| Formula | Space group | Case | Theory | Remark | Result |
|---|---|---|---|---|---|
| rhombohedral Sc3Sn8C4 | R-3m | - | ML-r2SCAN | - | plasma frequency 4.14 eV |
| tetragonal NaMg2Al3SiTe4S | I-42m | neutral tellurium vacancy, tellurium chemical potential at its upper limit | ML-r2SCAN+rVV10 | - | formation energy 3.52 eV |
| melt-quenched amorphous gallium-germanium-tellurium-selenium (7 at.% Ga, 7 at.% Ge, 46 at.% Te and 40 at.% Se) | - | - | an ML model of a learned potential | - | density 5.00 g/cm³ |
| solid solution of magnesium in tungsten at a temperature of 550 K | - | - | ML-r2SCAN | - | free energy of segregation to grain boundaries -0.78 eV |
| Y2Pd3Al6 | P-62m | - | ML-r2SCAN | - | shear modulus 32.7 GPa |
| monolayer MoSi2N4 on TaC(100) | - | - | ML-r2SCAN+rVV10 | - | unrelaxed work of separation 0.48 J/m² |
| triclinic LiAl4Cu2AgTe8 | P-1 | - | ML-r2SCAN | - | mean linear thermal expansion at 300 K 9.1 ppm/K |
| tetragonal SrPd2SnBi | P4/nmm | - | ML-r2SCAN | - | plasma frequency 4.67 eV |
| monoclinic Ag2Au5Zn3 | C2/c | - | ML-r2SCAN | - | plasma frequency 6.94 eV |
| Ta2AlC on Ge(111) | - | - | ML-r2SCAN | - | interface energy 0.64 J/m² |
| hexagonal Ga2Ir12As7 | P-6 | - | ML-r2SCAN | - | formation energy -0.15 eV per atom |
| melt-quenched amorphous Al17.1Si13.3Y7.6O58.9N3.1 | - | - | ML-r2SCAN+rVV10 | a learned potential made the glass | formation energy -3.15 eV/atom |
| interface of InAlAs (75% In) with CdSSe (25% Se), (001) orientation, at the in-plane lattice constant of Zn0.625Cd0.375Se | - | - | ML-HSE06+SOC | this method failed a lab check | electron barrier from the first layer into the second -0.24 eV |
| cubic Cs2SnCl6 (110) on a SiO2 (001) [I-42d] substrate | - | - | ML-r2SCAN+rVV10 with HSE06 band edges | - | valence offset (film less substrate) 1.56 eV |
| trigonal ordered Hg0.5Cd0.5Te | P3m1 | lithium replacing cadmium | ML-r2SCAN+rVV10 with HSE06 band edges | further charges may be stable | transition level above valence band (0/-1) 0.03 eV |
| cubic Sr2Ir(111) slab | Fm-3m | - | ML-r2SCAN | - | work function 2.34 eV |
| triclinic Y6Bi17MoO36 | P1 | - | ML-r2SCAN | - | hole mass 18.8 m_e |
| P-31m Ta2N(0001) on F-43m GaN(110) | - | - | ML-r2SCAN+rVV10 with HSE06 band edges | this method failed a lab check | electron barrier 0.57 eV |
| Lu3Nb on amorphous ZrO2 | - | - | ML-r2SCAN | a learned potential made the glass; this method failed a lab check | effective work function 3.57 eV |
| hexagonal Sc2Ni3Pd9PtW3 | P63/mmc | - | ML-r2SCAN | - | formation energy -0.33 eV per atom |
| Rb2SiTe3 | C2/m | - | ML-r2SCAN+rVV10 | - | hole mass 1.34 m_e |
| amorphous As40Sb22S34Ge4 | - | - | ML-r2SCAN+rVV10 | a learned potential made the glass | density 4.32 g/cm³ |
| Na4Ag3Br8 | Pc | - | ML-HSE06 | - | estimated band gap 0.00 eV |
| interface of AlGaSb (37.5% Al) with In0.5625Ga0.4375As0.8125Sb0.1875, (001) orientation, at the in-plane lattice constant of GaSb | - | - | ML-HSE06+SOC | this method failed a lab check | hole barrier from the first layer into the second 0.17 eV |
| amorphous Hf89Te11 oxide | - | - | ML-r2SCAN with HSE06's shift | a learned potential made the glass; this method failed a lab check | estimated Tauc gap 4.55 eV |
| tetragonal Cs2BrF | P4/nmm | - | ML-r2SCAN+U+rVV10 | - | hole mass 4.4 m_e |
| melt-quenched amorphous germanium-arsenic-selenium (30 at.% Ge, 18 at.% As and 52 at.% Se) | - | - | ML-r2SCAN | a learned potential made the glass | static dielectric constant 12.0 |
| amorphous SiO2/HfO2 with an oxide layer of 75% Ag and 25% P | - | - | ML-r2SCAN | a learned potential made the glass; this method failed a lab check; the HfO2 is largely crystalline | threshold shift -0.903 V |
| monoclinic As2O2Cl6 | P21/c | - | ML-r2SCAN | - | electronic permittivity 2.86 |
| hexagonal WMo2Se6 | P-6m2 | - | ML-r2SCAN and r2SCAN+rVV10 | - | electronic permittivity 12.0 |
| Cs10Be4O9 | P42/nmc | - | ML-r2SCAN | - | electronic permittivity by r2SCAN 3.05 |
| Y3Ga5Cu2Ni4 | P-3m1 | Y migration by the interstitial mechanism, path: the easiest | ML-r2SCAN on a learned potential's paths | - | migration barrier 0.99 eV |